Estimated by a model fitted to DFT

Task: estimate the surrogate r2SCAN+rVV10 result for monoclinic NbSb2(10-1) on top of hexagonal Ru7B3(10-10).
Answer: work of separation 2.8 J/m²

Q: What does surrogate r2SCAN+rVV10 give for tetragonal TiSb2(110) on top of hexagonal Ti(10-10)?
A: The work of separation is 3.2 J/m².

Q: What does surrogate r2SCAN+rVV10 give for hexagonal Sr(10-11) on top of hexagonal NbN(10-12)?
A: The work of separation is 2.6 J/m².

Q: What does surrogate r2SCAN+rVV10 give for P63/mmc Re(10-10) on R-3m KNdS2(10-14) (remark: this method failed a lab check: work of separation)?
A: The work of separation is 1.7 J/m².

Q: What does surrogate r2SCAN+rVV10 give for cubic TaN(100) on top of rhombohedral Ca2PI(10-14) (remark: this method failed a lab check: work of separation)?
A: The work of separation is 0.8 J/m².

Task: estimate the surrogate r2SCAN+rVV10 result for Im-3m Li(100) on P6/mmm BaAg5(11-21).
Answer: work of separation 1.3 J/m²

Q: What does surrogate r2SCAN+rVV10 give for cubic Ca(111) on top of hexagonal Ta3AlC2(0001)?
A: The work of separation is 2.2 J/m².

Task: estimate the surrogate r2SCAN+rVV10 result for MAX-phase Zr2InN(0001) on top of tetragonal Mo3B2(110).
Answer: work of separation 5.4 J/m²

Q: What does surrogate r2SCAN+rVV10 give for trigonal TiSe2(0001) on top of orthorhombic Fe3C(010)?
A: The work of separation is 1.8 J/m².

Task: estimate the surrogate r2SCAN+rVV10 result for cubic DyH2(111) on top of cubic HoTl(100).
Answer: work of separation 1.7 J/m²

Q: What does surrogate r2SCAN+rVV10 give for cubic Th3P4(110) on top of spinel MgSc2S4(110)?
A: The work of separation is 1.4 J/m².

Q: What does surrogate r2SCAN+rVV10 give for rhombohedral CaCN2(01-12) on top of chalcopyrite CaGeN2(001)?
A: The work of separation is 1.1 J/m².

Q: What does surrogate r2SCAN+rVV10 give for rhombohedral AlF3(0001) on top of triclinic In4Sn3O12(001)?
A: The work of separation is 1.9 J/m².

Task: estimate the surrogate r2SCAN+rVV10 result for P-6m2 MoP(10-10) on P42/mnm IrO2(110).
Answer: work of separation 3.2 J/m²

Task: estimate the surrogate r2SCAN+rVV10 result for perovskite CaSnO3(010) on top of rhombohedral LiCoO2(10-14).
Answer: work of separation 2.2 J/m²

Q: What does surrogate r2SCAN+rVV10 give for Fm-3m InTe(100) on P4/nmm LaOF(100) (remark: this method failed a lab check: work of separation)?
A: The work of separation is 0.5 J/m².